Estimated by a model fitted to DFT

matlockite-type BaHBr(001)/cubic BaSe(100)
functional: surrogate r2SCAN+rVV10
interfacial work of separation: 0.54 J/m²

IrSi(011)/Ir(111) interface
functional: surrogate r2SCAN+rVV10
remark: this method has passed no lab check, and failed one on pairs that react
interfacial work of separation: 3.77 J/m²

I4/mmm TiGa3(112) on Fd-3m LiGa(111)
functional: surrogate r2SCAN+rVV10
interfacial work of separation: 1.3 J/m²

Pm-3m YbHg(100) on 4H SiC(11-20)
functional: surrogate r2SCAN+rVV10
remark: this method failed a lab check: work of separation
interfacial work of separation: 2.8 J/m²